Rough figures, taken from calculations and perturbed at random.

For Ge on Si's site in beta-Si3N4 (P63/m), we find the approximate HSE06 transition level below conduction band (0/-2) to be about 1.1 eV.
Next is 1L-InSe/1L-BiITe (remark: this method failed a lab check: barrier for holes), where approximate r2SCAN+rVV10 with HSE06 band edges puts the hole barrier from the lower sheet into the upper at 0.30 eV.
For KNbO3/NaNbO3 on KNbO3(001), we find the approximate dielectric-dependent hybrid + spin-orbit coupling hole barrier from the first layer into the second to be -0.18 eV.
We report the approximate r²SCAN transition level above valence band (0/-1) for the S-vacancy pair (S$_\text{N}$–Va$_\text{B}$) in zinc-blende boron nitride (remark: S_N–v_B(0) has rearranged away from the named sites) as 1.95 eV.
Going by approximate r²SCAN, the binding energy (positive if they attract) (Sc_Hf(-1) + v_O(-2) → Sc_Hf–v_O(-3)) for the Sc-vacancy pair (Sc$_\text{Hf}$–Va$_\text{O}$) in hafnium(IV) oxide (Pca2$_{1}$, #29) should be about -0.32 eV.
Within approximate r2SCAN+rVV10 with HSE06 band edges, the electron barrier from the lower sheet into the upper for 1L-MoS$_{2}$/1L-MgAl$_{2}$S$_{4}$ comes to about -0.60 eV.
Entry for Cu2ZnGeS4(110) [I-42m] on top of YNiSb(110) [F-43m]: approximate r2SCAN+rVV10 with HSE06 band edges conduction offset (film less substrate) = 0.24 eV.
Based on approximate r²SCAN, the segregation energy per defect for a Σ11(113) rhodium boundary with its compressed lattice site occupied by B solute is estimated at -0.31 eV.
When As- or P-site Te at the In$_{0.5}$Ga$_{0.5}$P-on-GaAs(001) interface (0.78×10¹⁴ atoms/cm²) is treated with approximate r²SCAN, the segregation energy (from the interior of In0.5Ga0.5P) is about 0.0 eV.
Evaluating the transition level above valence band (-2/-3) for Ta on Hf's site next to a vacancy of O in HfZrO4 (Pc, an ordered alloy) with approximate r²SCAN gives 3.86 eV.
If approximate r²SCAN is used for B_Ge or B_Si at the Si$_{0.5}$Ge$_{0.5}$/Ge(001) heterointerface (0.78×10¹⁴ atoms/cm²) (remark: the alloy is an ordered stand-in), the resulting segregation energy (from the interior of Ge) is about 0.07 eV.
Density functional theory with approximate r2SCAN (VASP, relaxed) puts the shift of the electron barrier for Se for Ge in plane 4 (site 4, with 3 Ge and 1 Si as neighbours) at a contact of amorphous Ti0.50(Si,Ge)0.50 on Si0.5Ge0.5, sample 2 at -0.38 eV.
Based on approximate r²SCAN, the upper bound on the migration barrier (within the (1 0 0) plane) for Si diffusing interstitially in θ-aluminum(III) oxide (q = +4) (remark: In r2SCAN a form with the displaced host atom further from the guest, or the host further rearranged, lies up to 0.2 eV below the lowest compact form) is estimated at about 2.11 eV.
As for the vacancy-H pair (Va$_\text{Hf}$–H$_\text{i}$) in hafnium zirconate (Pc, #7, ordered alloy structure) (remark: v_Hf–H_i(-5) may not be converged), the metastable transition level below conduction band (-4/-5) with approximate HSE06 comes out at 1.8 eV.
Modelling the Al$_{0.25}$Ga$_{0.75}$N/GaN(0001) heterojunction with an interfacial Sb_N defect (2.85×10¹⁴ atoms/cm²) with approximate HSE06, one finds that the segregation energy (from the interior of GaN) is -0.04 eV.
